Estimated by a model fitted to DFT

| Crystal | Functional | Remark | Result |
|---|---|---|---|
| Fd-3m LaRh2(110) on R-3c LaCuO3(11-20) | ML-r²SCAN+rVV10 | - | interface separation energy 4.06 J/m² |
| Fm-3m thorium(111) on Pnma iron carbide (110) | ML-r²SCAN+rVV10 | - | interface separation energy 3.44 J/m² |
| P6_3/mmc Ti2AlN(0001) on Pm-3n Nb3Te(110) | ML-r²SCAN+rVV10 | - | interface separation energy 4.15 J/m² |
| Pm-3n Nb3Au(100) on P6_3/mmc Ti2AlC(0001) | ML-r²SCAN+rVV10 | - | interface separation energy 4.47 J/m² |
| film of beryllium(0001) on orthorhombic perovskite-type lanthanum indate (100) | ML-r²SCAN+rVV10 | this method failed a lab check: a work of adhesion's change between two substrates | work of interfacial separation per unit area 1.93 J/m² |
| Fm-3m thorium monoselenide (100) on I-42m Cu2CdSnTe4(001) | ML-r²SCAN+rVV10 | this method failed a lab check: work of separation | interface separation energy 1.19 J/m² |
| I4/mmm NbGa3(101) on Imm2 copper germanium telluride (101) | ML-r²SCAN+rVV10 | - | interface separation energy 1.59 J/m² |
| Pm-3m Ti3InN(100) on R-3m Cs2O(10-14) | ML-r²SCAN+rVV10 | this method failed a lab check: work of separation | interface separation energy 1.51 J/m² |